Estimates, from a fitted model

# ML-estimated bulk modulus K [gigapascals]; ML-estimated thermal conductivity λ [W/(m K)]
P2₁/c Sc₀.₀₅Y₁.₉₅O₃ | 150 8.5
HfSnS | 120 22.0
Ca2YMn3PO9 | 120 2.00
Sb₃Cu | 54 3.56
Ca₂F₇Ga | 69 2.64
CuSi₂ | 110 30.1
Hf3B4 | 220 51
P6₃/mmc V₀.₀₅Mn₀.₉₅As₀.₉₆₈ | 39 7.1
Pbcn PbPdCl₄ | 25 0.87
K3Ga2N3 | 60 4.93
LaBi0.27Ni4.73 | 130 21.5
La₃CdC₄N₉ | 90 2.62
ZrMoPt | 210 11.0
Tm₂CGe₄N₆ | 120 4.75
SmFeS₃ | 80 1.54
P4/nmm SiAsS | 22 5.5
Zn₀.₇₇Fe₀.₂₃Se | 60 4.02
Fd-3m V2Al18.18Ga2.02 | 90 16.4
TbGa₀.₀₈Al₀.₉₂ | 70 4.40
Cs₃PtCl₅ | 12 0.56
Sm₄Ti₄ReO₁₆ | 180 1.78
OMnBi₂ | 46 6.0
Fd-3m CeV₂ | 76 10.2
BaHo₂S₄ | 66 1.62